Rough figures, taken from calculations and perturbed at random

formula, symmetry, case, method, remark, result
monoclinic hafnium(IV) oxide, P21/c, defect pair of lutetium at the hafnium position and zirconium at the hafnium position, approximate DFT-HSE06, -, (0/+1) thermodynamic transition level above the valence band edge 0.36 eV
wurtzite AlN, P63mc, Ca on Al's site next to a vacancy of Al, approximate DFT-HSE06, the host may rearrange around Ca_Al–v_Al(0); the host may rearrange around Ca_Al–v_Al(-1); Ca_Al–v_Al can rearrange into a lower defect, (-1/0) thermodynamic transition level above the valence band edge 1.89 eV
c-elemental silicon, -, defect pair of a platinum substitutional and a tellurium substitutional, approximate DFT-HSE06, -, (0/+1) thermodynamic transition level above the valence band edge 0.27 eV
α-aluminum(III) oxide, -, defect pair of silicon at the aluminum position and an oxygen monovacancy, approximate DFT-HSE06, Si_Al–v_O can rearrange into a lower defect, (-2/-1) thermodynamic transition level above the valence band edge 7.46 eV
4H-carborundum, -, defect pair of chlorine at the carbon position and gallium at the silicon position, approximate DFT-HSE06, -, (0/+1) thermodynamic transition level above the valence band edge 2.73 eV
m-zirconium(IV) oxide, -, defect pair of tantalum at the zirconium position and an oxygen monovacancy, approximate DFT-HSE06, -, (+2/+3) thermodynamic transition level above the valence band edge 3.4 eV